# Predictions of a model fitted to DFT for possibly hypothetical materials (not calculations)

With ML-r2SCAN meta-GGA, we obtain for a (151)-oriented FeCoGe4 surface [Cmmm] a surface energy σ of 1.2 J/m^2.

Calculations on Y2Cu2Ga7Ge [I4mm] with ML-r2SCAN meta-GGA yield a K_0 of 87 GPa.